Values estimated by a neural network (not calculations):

We ran ML-r2SCAN meta-GGA on Y2Ge2O7 in Pnma and found that its static εr is 10.9.

We ran ML-r2SCAN meta-GGA on monoclinic GaBa2SbO in P2_1/m, No. 11 and found that its static εr is 18.8.

We ran ML-r2SCAN, with HSE06's ε∞ on triclinic Mn2VAsPt2O10 in P-1, No. 2 and found that its static εr is 13.0.

When Ba3Ga(BO3)3 in R-3 is calculated with ML-r2SCAN meta-GGA, the static εr is 10.6.

We ran ML-r2SCAN and r2SCAN+rVV10 on monoclinic FeRb3P2 in C2/c, No. 15 and found that its static εr is 11.1.

We ran ML-r2SCAN and r2SCAN+rVV10 on triclinic Be3Nd3LaO9 in P1, No. 1 and found that its static εr is 23.5.

When hexagonal Ti2In4O9 in P6_3cm, No. 185 is calculated with ML-r2SCAN and HSE06, the static εr is 22.1.

When trigonal TiMgLi2Se4 in P-3, No. 147 is calculated with ML-r2SCAN and r2SCAN+rVV10, the static εr is 30.3.

When triclinic GeVO5As in P-1, No. 2 is calculated with ML-r2SCAN+U and HSE06, the static εr is 11.9.

We ran ML-r2SCAN meta-GGA on tetragonal Mg3PN in P4/mbm, No. 127 and found that its static εr is 31.1.

When Ba2DyNbO6 in Fm-3m is calculated with ML-PBE0, the static εr is 50.6.

We ran ML-r2SCAN meta-GGA on monoclinic LaBa2SbO6 in P2_1/c, No. 14 and found that its static εr is 22.4.

We ran ML-r2SCANh on Rb10Si4Ge6Te25 in C2/c and found that its static εr is 9.5.

We ran ML-r2SCAN and r2SCAN+rVV10 on tetragonal AgBaTeF in P4/nmm, No. 129 and found that its static εr is 12.6.

When triclinic Ta7HfBaRb7O24 in P1, No. 1 is calculated with ML-r2SCANh, the static εr is 44.4.

We ran ML-r2SCANh on orthorhombic Sc2MgSe4 in Imma, No. 74 and found that its static εr is 16.0.

We ran ML-r2SCAN meta-GGA on Sr2TaO3N in Immm and found that its static εr is 49.2.

We ran ML-r2SCAN meta-GGA on triclinic ordered Mg0.25Zn0.75Te0.25S0.75 in P-1, No. 2 and found that its static εr is 8.6.

When AgCd2InS4 in I-4 is calculated with ML-HSEsol, the static εr is 8.6.

We ran ML-r2SCAN meta-GGA on monoclinic C10H5F5Fe in P2_1/m, No. 11 and found that its static εr is 3.65.

When monoclinic ordered AgGaTe1.5Se0.5 in C2, No. 5 is calculated with ML-r2SCAN and r2SCAN+rVV10, the static εr is 11.8.

We ran ML-r2SCAN meta-GGA on trigonal YBr3 in P-3c1, No. 165 and found that its static εr is 6.13.

We ran ML-r2SCAN+D4 on BiAsO3 in P21/c and found that its static εr is 18.6.

When tetragonal LiBH4 in P4_2/nmc, No. 137 is calculated with ML-r2SCAN meta-GGA, the static εr is 6.9.